Surrogate-model predictions

Q: What does ML-r2SCAN+rVV10 give for Fm-3m LaH2(111) on P63/mcm Zr5Al3C(0001)?
A: The separation work is 1.9 J/m².

Q: What does ML-r2SCAN+rVV10 give for the rock-salt PaN(100)/cubic AgSbF₆(100) interface (remark: this method failed a lab check: work of separation)?
A: The separation work is 5.6 J/m².

Task: estimate the ML-r2SCAN+rVV10 result for the hexagonal NbN(10-10)/hexagonal AgCoO₂(0001) interface (remark: this method failed a lab check: work of separation).
Answer: separation work 1.7 J/m²

Q: What does ML-r2SCAN+rVV10 give for Pm-3m ThRh3(111) on Pmmn TaNi3(001)?
A: The separation work is 4.1 J/m².

Task: estimate the ML-r2SCAN+rVV10 result for the orthorhombic SrRuO₃(010)/cubic Ba₃SnO(100) interface.
Answer: separation work 3.4 J/m²

Q: What does ML-r2SCAN+rVV10 give for the cubic LaZn(110)/pyrochlore La₂Zr₂O₇(110) interface (remark: this method failed a lab check: work of separation)?
A: The separation work is 1.2 J/m².

Task: estimate the ML-r2SCAN+rVV10 result for P-3m1 SrMg2As2(0001) on P-6m2 GaSe(0001).
Answer: separation work 0.3 J/m²

Task: estimate the ML-r2SCAN+rVV10 result for the cubic Yb(111)/hexagonal Na₃P(0001) interface (remark: this method failed a lab check: work of separation).
Answer: separation work 0.8 J/m²

Task: estimate the ML-r2SCAN+rVV10 result for the rock-salt LaBi(100)/fluorite ThO₂(111) interface (remark: this method failed a lab check: work of separation).
Answer: separation work 0.8 J/m²

Q: What does ML-r2SCAN+rVV10 give for the α-MoGe₂(001)/orthorhombic SrSn(111) interface?
A: The separation work is 2 J/m².

Task: estimate the ML-r2SCAN+rVV10 result for F-43m SiGe(110) on P63/mmc TlInS2(0001).
Answer: separation work 0.7 J/m²

Task: estimate the ML-r2SCAN+rVV10 result for the MAX-phase Zr₂InN(10-10)/hexagonal HfB₂(10-11) interface.
Answer: separation work 2 J/m²

Q: What does ML-r2SCAN+rVV10 give for the bcc Cr(110)/rhombohedral CuInO₂(01-12) interface (remark: this method failed a lab check: work of separation)?
A: The separation work is 2.7 J/m².

Task: estimate the ML-r2SCAN+rVV10 result for the Zn(0001)/rock salt-type VC(110) interface (remark: this method has passed no lab check, and failed one on pairs that react).
Answer: ideal work of separation (W_sep) 2.7 J/m²

Task: estimate the ML-r2SCAN+rVV10 result for the hexagonal Pd₂Si(11-21)/tetragonal Mo₅Si₃(101) interface.
Answer: separation work 3.8 J/m²

Q: What does ML-r2SCAN+rVV10 give for the tetragonal Mo₃B₂(110)/hexagonal MgTe(10-10) interface (remark: this method failed a lab check: work of separation)?
A: The separation work is 1.7 J/m².